Values estimated by a neural network for real and hypothetical materials:

ML-r2SCAN with HSE06 band edges gives an YAu/CdS(0001) stack (remark: this method failed a lab check) an electron barrier of -0.34 eV.
ML-r2SCAN with HSE06's shift gives amorphous As0.67Se0.13S0.2 (remark: a learned potential made the glass; this method failed a lab check) an estimated Tauc gap of 1.24 eV.
ML-r²SCAN predicts that a (33-2)-oriented monoclinic CaN9P5 surface in No. 12 has an ionization potential of 6.05 eV.
ML-HSE06 predicts that orthorhombic Al2S5Sn2 in No. 33 has an estimated band gap of 2.44 eV.
ML-HSE06 with spin–orbit coupling gives AlAs0.0625P0.6875Sb0.25/Al0.8125Ga0.1875As, coherently strained to (110)-oriented GaAs (remark: this method failed a lab check) a hole barrier from the first layer into the second of 0.13 eV.
ML-r²SCAN gives a CoAl/CdS(0001) stack an interface energy of 0.78 J/m².
ML-r²SCAN predicts that a (100)-oriented monoclinic Na3S6Sc2Ti surface in No. 12 (from the bulk band edges) has an ionization potential of 3.82 eV.
ML-r2SCAN+rVV10 with HSE06 band edges gives the rock-salt ThP(100)/tetragonal BaO2(110) interface (remark: this method failed a lab check) an electron barrier of 0.48 eV.
ML-r²SCAN gives orthorhombic Br4ITl in No. 70 a shear modulus of 3.84 GPa.
ML-r²SCAN gives a (10-12)-oriented hexagonal Sb3V5 surface in No. 193 a work function of 4.27 eV.
an ML model of the study of adsorption in HSE06+D4 (starting from r2SCAN's structures) predicts that a (110)-oriented cubic Pd2VZn surface in No. 225 has an adsorption energy of F by HSE06+D4 of -1.54 eV.
ML-HSE06 with spin–orbit coupling gives Zn0.125Hg0.875Te/ZnTe, coherently strained to (001)-oriented InAs (remark: this method failed a lab check) a hole barrier from the first layer into the second of 0.57 eV.